# Values estimated by a neural network for real and hypothetical materials (not calculations)

When a neutral vacancy on the C sublattice in AlCMnTi (P-6m2, no. 187) (C-rich) is calculated with ML-GGA-PBEsol, the energy of formation is 1.73 eV.